InKBr4 in P212121, orthorhombic | ML-r²SCAN+rVV10 | hole mass: 4.3 m_e